the germanium/Zn₀.₆₈₇₅Cd₀.₃₁₂₅S₀.₈₁₂₅Se₀.₁₈₇₅ heterojunction grown on Si₀.₇₅Ge₀.₂₅(001) was studied in ML-HSE06 + SOC, where its predicted first layer's gap equals 0.64 eV.

In0.5625Ga0.4375As/GaAs0.375Sb0.625 on GaAs(001) was studied in ML-HSE06 + SOC, where its predicted first layer's gap equals 0.68 eV.

Sn/Si0.78125Ge0.21875 on Si0.5Ge0.5(001) was studied in ML-HSE06 + SOC, where its predicted first layer's gap equals 0.308 eV.

the gallium antimonide/Cd₀.₃₁₂₅Mg₀.₆₈₇₅Se heterojunction grown on InAs(001) was studied in ML-HSE06 + SOC, where its predicted first layer's gap equals 0.62 eV.

the In₀.₁₂₅Al₀.₃₇₅Ga₀.₅As₀.₁₂₅Sb₀.₈₇₅/Al₀.₉₃₇₅Ga₀.₀₆₂₅Sb heterojunction grown on GaSb(001) was studied in ML-HSE06 + SOC, where its predicted first layer's gap equals 0.96 eV.

Within ML-HSE06 + SOC, the InP₀.₆₂₅Sb₀.₃₇₅/Al₀.₅Ga₀.₅As heterojunction grown on GaSb(110) is found to have a predicted first layer's gap of 0.453 eV.

Within ML-HSE06 + SOC, AlAs0.3125P0.6875/InP on GaAs(110) is found to have a predicted first layer's gap of 1.98 eV.

Within ML-HSE06 + SOC, the GaAs₀.₃₁₂₅P₀.₆₈₇₅/germanium heterojunction grown on GaAs(001) is found to have a predicted first layer's gap of 1.65 eV.

the Si₀.₂₁₈₇₅Ge₀.₇₈₁₂₅/tin heterojunction grown on Si₀.₇₁₈₇₅Ge₀.₂₈₁₂₅(001) was studied in ML-HSE06 + SOC, where its predicted first layer's gap equals 0.74 eV.

the GaAs₀.₀₆₂₅Sb₀.₉₃₇₅/AlAs₀.₃₁₂₅Sb₀.₆₈₇₅ heterojunction grown on In₀.₃₇₅Al₀.₆₂₅As(001) was studied in ML-HSE06 + SOC, where its predicted first layer's gap equals 0.64 eV.

Within ML-HSE06 + SOC, In0.25Al0.375Ga0.375N/In0.1875Al0.8125N on AlN(0001) is found to have a predicted first layer's gap of 2.85 eV.

Within ML-HSE06 + SOC, In0.9375Ga0.0625As0.1875P0.8125/In0.375Al0.625As on GaP0.5625Sb0.4375(110) is found to have a predicted first layer's gap of 1.24 eV.